ML-DFT-r2SCAN predicts that CuIrP (R-3) has a mean imaginary dielectric constant ε₂ due to interband transitions at wavelengths of 800 to 2500 nm of 27.5.
ML-DFT-r2SCAN predicts that SrCu4SnP2 (strontium copper tin phosphide) (P4/mmm, no. 123) has a mean imaginary dielectric constant ε₂ due to interband transitions at wavelengths of 800 to 2500 nm of 19.5.
ML-DFT-r2SCAN gives KPtIr2O6 (potassium platinum iridium oxide) (Cmmm, no. 65) a mean imaginary dielectric constant ε₂ due to interband transitions at wavelengths of 800 to 2500 nm of 10.7.
ML-DFT-r2SCAN predicts that Dy3Y3Mg6Cu4AuO (Pmm2) has a mean imaginary dielectric constant ε₂ due to interband transitions at wavelengths of 800 to 2500 nm of 38.6.
ML-DFT-r2SCAN gives Ti2Ta2Eu5Si3B8 (R-3m, no. 166) a mean imaginary dielectric constant ε₂ due to interband transitions at wavelengths of 800 to 2500 nm of 27.0.
ML-DFT-r2SCAN predicts that PtNi8Co3In8Sr6 (P4/mmm, no. 123) has a mean imaginary dielectric constant ε₂ due to interband transitions at wavelengths of 800 to 2500 nm of 34.5.
ML-DFT-r2SCAN predicts that Hf4CuZn3 intermetallic (P4/mmm, no. 123) has a mean imaginary dielectric constant ε₂ due to interband transitions at wavelengths of 800 to 2500 nm of 30.1.
ML-DFT-r2SCAN predicts that Hf3Ti3GaSb2 (hafnium titanium gallium antimonide) (P-62m, no. 189) has a mean imaginary dielectric constant ε₂ due to interband transitions at wavelengths of 800 to 2500 nm of 36.5.